Machine-learning estimates for known or invented materials (not first-principles results).

Q: What does ML-HSE06 with spin–orbit coupling give for the GaAs1−xSbx (x = 0.9375)–InxAl1−xP (x = 0.5) heterointerface, (110) orientation, at the in-plane lattice constant of InP (remark: this method failed a lab check)?
A: The valence band step from In0.5Al0.5P to GaAs0.0625Sb0.9375 is 1.42 eV.

Task: estimate the ML-HSE06 with spin–orbit coupling result for CdS0.125Se0.875/InAs0.1875P0.5Sb0.3125 on InP(001) (remark: this method failed a lab check).
Answer: valence band step from InAs0.1875P0.5Sb0.3125 to CdS0.125Se0.875 -1.10 eV

Q: What does ML-HSE06 with spin–orbit coupling give for the indium phosphide–In0.5Al0.0625Ga0.4375As heterointerface, (001) orientation, at the in-plane lattice constant of GaSb (remark: this method failed a lab check)?
A: The valence band step from In0.5Al0.0625Ga0.4375As to InP is -0.37 eV.

Q: What does ML-HSE06 with spin–orbit coupling give for InAs/GaAs on GaAs(001) (remark: this method failed a lab check)?
A: The valence band step from GaAs to InAs is 0.36 eV.

Task: estimate the ML-HSE06 with spin–orbit coupling result for the In0.125Al0.375Ga0.5N–AlxGa1−xN (x = 0.625) heterointerface, (0001) orientation, at the in-plane lattice constant of ZnO (remark: this method failed a lab check).
Answer: valence band step from Al0.625Ga0.375N to In0.125Al0.375Ga0.5N 0.14 eV

Task: estimate the ML-HSE06 with spin–orbit coupling result for the InxGa1−xAs (x = 0.6875)–InxGa1−xP (x = 0.5) heterointerface, (001) orientation, at the in-plane lattice constant of InP (remark: this method failed a lab check).
Answer: valence band step from In0.5Ga0.5P to In0.6875Ga0.3125As 0.31 eV

Q: What does ML-HSE06 with spin–orbit coupling give for the In0.875Al0.125As0.25P0.75–ZnxCd1−xS (x = 0.125) heterointerface, (001) orientation, at the in-plane lattice constant of InP (remark: this method failed a lab check)?
A: The valence band step from Zn0.125Cd0.875S to In0.875Al0.125As0.25P0.75 is 0.95 eV.

Task: estimate the ML-HSE06 with spin–orbit coupling result for In0.9375Ga0.0625As/MgS0.625Se0.375 on GaAs(110) (remark: this method failed a lab check).
Answer: valence band step from MgS0.625Se0.375 to In0.9375Ga0.0625As 2.40 eV